Machine-learning estimates, not calculations

1. P6/mmm ZrB2(10-11) on Fm-3m Mg2Sn(111): ML-r2SCAN+rVV10 (remark: this method failed a lab check: work of separation) work of separation 1.47 J/m²
2. Cr(110)/OsO2(101) (rutile type) interface: ML-r2SCAN+rVV10 (remark: this method has passed no lab check, and failed one on pairs that react) work of separation 4.66 J/m²